These calculated values have been blurred a little, so none is exact.

The approximate hybrid DFT (HSE06) value of the (-/0) thermodynamic transition level above the valence band edge for a N vacancy ($\mathrm{V_{N}}$) in sinoite (Si$_2$N$_2$O) (remark: v_N(0) can rearrange into a lower defect; v_N can rearrange into a lower defect) is about 3.69 eV.
Method: approximate DFT (r2SCAN); property: (2-/0) thermodynamic transition level above the valence band edge; structure: a complex of an As dopant on a Si site and a P dopant on a Si site ($\mathrm{As_{Si}}$–$\mathrm{P_{Si}}$) in alpha-quartz SiO$_2$ (remark: the host may rearrange around As_Si–P_Si(0); the host may rearrange around As_Si–P_Si(-2)); value: 6.08 eV.
In approximate DFT (r2SCAN), the (3+/5+) thermodynamic transition level above the valence band edge associated with a complex of a La dopant on a Hf site and a S dopant on an O site ($\mathrm{La_{Hf}}$–$\mathrm{S_{O}}$) in m-HfO$_2$ (remark: La_Hf–S_O(+5) may not be converged; the host may rearrange around La_Hf–S_O(+3); the host may rearrange around La_Hf–S_O(+5); a level of La_Hf–S_O may be missing) is 0.30 eV.
In the case of C on O's site next to C on O's site in alpha-quartz SiO2 (P3221) (remark: C_O–C_O(-2) has rearranged away from the named sites), the (2-/-) thermodynamic transition level above the valence band edge from approximate hybrid DFT (HSE06) is 7.5 eV.
The predicted (+/3+) thermodynamic transition level above the valence band edge for a complex of a N dopant on a P site and a P vacancy ($\mathrm{N_{P}}$–$\mathrm{V_{P}}$) in zincblende GaP (#216) (remark: N_P–v_P can rearrange into a lower defect), using approximate hybrid DFT (HSE06), is about 0.40 eV.
Note that the approximate PBE0 (+/2+) thermodynamic transition level above the valence band edge for a complex of a Hf dopant on an Y site and an O vacancy ($\mathrm{Hf_{Y}}$–$\mathrm{V_{O}}$) in cubic Y$_2$O$_3$ is 4.24 eV.
The entry for a complex of an In dopant on a Zn site and an O vacancy ($\mathrm{In_{Zn}}$–$\mathrm{V_{O}}$) in wurtzite ZnO (#186) records the approximate hybrid DFT (HSE06) (+/3+) thermodynamic transition level above the valence band edge as about 0.95 eV.
With exchange and correlation described by approximate hybrid DFT (HSE06), the (-/0) thermodynamic transition level above the valence band edge for N on S's site next to W on Mo's site in 2H-MoS2 (P63/mmc) is 0.04 eV.
For a complex of an Al dopant on a Ga site and a Zn dopant on a Ga site ($\mathrm{Al_{Ga}}$–$\mathrm{Zn_{Ga}}$) in monoclinic Ga$_2$O$_3$, the (-/0) thermodynamic transition level above the valence band edge at the approximate DFT (r2SCAN) level of theory is about 0.1 eV.
The value we adopt for the approximate hybrid DFT (HSE06) (-/0) thermodynamic transition level above the valence band edge of O on N's site next to Zr on Al's site in wurtzite AlN (P63mc) is about 4.6 eV.
Question: For a complex of interstitial F and interstitial O ($\mathrm{F_{i}}$–$\mathrm{O_{i}}$) in 4H-SiC (#186), what is the (-/+) thermodynamic transition level above the valence band edge in approximate DFT (r2SCAN)? Answer: 0.84 eV.
The short answer is that the approximate DFT (r2SCAN) (0/+) thermodynamic transition level above the valence band edge for a complex of a Mg dopant on an Al site and a La vacancy ($\mathrm{Mg_{Al}}$–$\mathrm{V_{La}}$) in rhombohedral perovskite AlLaO$_3$ (remark: the host may rearrange around Mg_Al–v_La(+1); a lower state of Mg_Al–v_La(+1) may be missing; the host may rearrange around Mg_Al–v_La(0)) is 0.09 eV.
Within approximate hybrid DFT (HSE06), the (+/3+) thermodynamic transition level above the valence band edge for a complex of a S dopant on an O site and a Sc dopant on a Hf site ($\mathrm{S_{O}}$–$\mathrm{Sc_{Hf}}$) in monoclinic HfO$_2$ (#14) (remark: a level of S_O–Sc_Hf may be missing) comes to 2.0 eV.
In the approximate PBE0 description of Mg on Zn's site next to a vacancy of Zn in wurtzite ZnO (P63mc), the (-/0) thermodynamic transition level above the valence band edge is about 0.91 eV.
Approximate hybrid DFT (HSE06) | a complex of a Hf dopant on a Si site and an O interstitial ($\mathrm{Hf_{Si}}$–$\mathrm{O_{i}}$) in low quartz (SiO$_2$) (remark: Hf_Si–O_i(+1) is lower with its parts further apart) | (+/2+) thermodynamic transition level above the valence band edge | about 0.97 eV
Within the approximate DFT (r2SCAN) approximation, the (-/0) thermodynamic transition level above the valence band edge for a complex of a Ga dopant on a Si site and a C interstitial ($\mathrm{Ga_{Si}}$–$\mathrm{C_{i}}$) in 4H-SiC takes the value 1.84 eV.
